A fitted model's guesses for known or invented materials (not first-principles results).

With ML-r²SCAN, we obtain for titanium in copper at 750 K a Gibbs free energy of grain boundary segregation of -0.43 eV.